crystal & space group & method & remark & result \\
\hline
melt-quenched amorphous aluminum-gallium-selenium-sulfur (20 at.% Al, 10 at.% Ga, 61 at.% Se and 9 at.% S) & - & ML-HSE06 hybrid DFT & a learned potential made the glass & predicted bandgap without tail states 2.42 eV \\
TiSi/InAs (001) metal-semiconductor junction & - & ML-r2SCAN meta-GGA & - & specific interfacial energy 0.75 J/m^2 \\
Pnma Bi2S3(100) on P-3m1 Sm2O2S(0001) & - & ML-r2SCAN+rVV10 with HSE06 band edges & 4f levels left out & valence-band edge of Bi2S3 above that of Sm2O2S 0.04 eV \\
interface of YAl0.5In0.5O3 with Ca0.5Pb0.5SnO3 on PrScO3(001) & - & an ML model of a dielectric-dependent hybrid + SOC & this method failed a lab check & conduction-band edge of Ca0.5Pb0.5SnO3 above that of YAl0.5In0.5O3 -1.92 eV \\
Ru (0001) contact to α-In2Se3 monolayer (tetrahedral In down) & - & ML-r2SCAN+rVV10 & - & work of adhesion W_adh for rigid separation 2.20 J/m^2 \\
Sb (0001) on top of CoSi2 (111) & - & ML-r2SCAN+rVV10 & this method failed a lab check & interfacial work of separation 0.94 J/m^2 \\
CrSn5Se6 & C2/m & ML-r2SCAN+rVV10 & - & ωp 1.82 eV \\
Cmcm TiSi2(021) on I-42m Zr3GeO8(101) & - & ML-r2SCAN+rVV10 with HSE06 band edges & this method failed a lab check & electron injection barrier 1.40 eV \\